Estimates from a network trained on simulations for possibly hypothetical materials (not calculations).

* (10-1)-oriented WCaSr2Se6 surface (space group P2_1/c, No. 14), from the bulk band edges: ML-DFT-r2SCAN valence band maximum below the vacuum level 5.45 eV
* Ta3Ti4N8 (space group P-1, No. 2): ML-DFT-r2SCAN predicted energy gap 0.00 eV
* Ga4Co2O9 (space group C2/m, No. 12): ML-DFT-r2SCAN ΔHf -1.79 eV per atom
* AlZn2CuS4 (space group I-42m, No. 121): ML-r²SCAN and r²SCAN+rVV10 static dielectric constant 8.2
* GaZn2CuSe4 (space group I-42m, No. 121), missing copper atom: ML-DFT-HSE06 (remark: further charges may be stable) acceptor level (0/-1) above Ev 0.05 eV
* LaNbO4(010) on Cd2GeAs4(100), coincidence cell 3: ML-r²SCAN+rVV10 (remark: this method failed a lab check) work of separation 0.50 J/m²
* melt-quenched amorphous B0.54Ti0.36Si0.1O1.73: ML-r²SCAN with HSE06's shift (remark: a learned potential made the glass; this method failed a lab check) predicted Tauc-plot optical bandgap 4.48 eV
* largely disordered NbIr on amorphous ZrO2 with 7 O/nm² between them: ML-DFT-r2SCAN (remark: a learned potential made the glass; this method failed a lab check) WF_eff 4.41 eV